Q: What does ML-r²SCAN with HSE06 band edges give for TaPt2 on an O-terminated diamond(001) substrate (remark: this method failed a lab check)?
A: The electron barrier is 3.19 eV.